# Neural-network predictions for materials that may not exist

Sr₂EuN₂ (C2/m, no. 12), (001) slab by ML-r²SCAN+U -> electron work function 2.51 eV
melt-quenched amorphous (GeO₂)₀.₄₈(SnO₂)₀.₂₁(SiO₂)₀.₁₆(WO₃)₀.₁₅ by ML-r²SCAN+rVV10 (remark: a learned potential made the glass) -> formation energy relative to the pure elements -1.95 eV atom⁻¹
VSe4 (C2/c) by ML-r²SCAN+rVV10 (remark: without LO-TO splitting) -> highest-frequency Γ mode without LO–TO splitting 352 1/cm
C2/m As₂Te₃(001)/R3̄m Al₄C₃(0001) interface by ML-r²SCAN+rVV10 with HSE06 band edges -> valence band offset ΔEv (positive if lower in Al₄C₃) 0.20 eV
Fe2CuAgSe4 (C2/m), (021) surface by ML-r²SCAN+rVV10 -> VBM depth below vacuum 5.46 eV
ZrMoO₄ (C2/m, no. 12), (201) slab by ML-DFT-PBEsol -> surface energy γ 1.13 J/m^2
tantala (C2/c, no. 15) by ML-DFT-r2SCAN -> bulk modulus K 140 GPa
SrZr(PO₄)₂ (P3̄, no. 147) by ML-DFT-r2SCAN -> effective mass of electrons 2.9 m_0
PdPtBi6 (C2/m) by ML-r²SCAN+rVV10 -> estimated band gap Eg 0.00 eV
Pt3Sb2Bi (P21/m) by ML-DFT-HSE06 -> estimated band gap Eg 0.00 eV
Cd₃Se₂S (P3̄m1, no. 164), (011̄3) slab by ML-DFT-r2SCAN -> surface energy γ 0.40 J/m^2
Ta-ended ε-Fe2N-structured Ta₂N(0001) with an Al(111) overlayer by ML-r²SCAN+rVV10 (remark: this method failed a lab check) -> work of separation 4.25 J/m^2
MgTiN2 (P4/nmm), interstitial H by ML-r²SCAN with HSE06 band edges (remark: further charges may be stable) -> (+1/0) donor level above the valence band 1.70 eV
amorphous As35Si17Te24Se24 by ML-r²SCAN with HSE06's shift (remark: a learned potential made the glass; this method failed a lab check) -> estimated Tauc band gap 1.22 eV
WMoSe4 (P-6m2), Nb on Mo's site by ML-DFT-HSE06 (remark: further charges may be stable) -> acceptor ionization energy (0/−1) 0.10 eV
VNi₂/H-terminated diamond(111) interface by ML-DFT-r2SCAN -> interfacial energy 1.56 J/m^2